Neural-network predictions for possibly hypothetical materials (not first-principles results)

When P213 RuSi(110) on Fm-3m CaF2(111), fit 2 is calculated with ML-r2SCAN+rVV10 with HSE06 band edges, the valence offset (film less substrate) is 5.44 eV. When TlAgTe(100) [Pnma] covered by PbS(100) [Fm-3m] is calculated with ML-r2SCAN+rVV10 with HSE06 band edges, the valence offset (film less substrate) is -0.09 eV.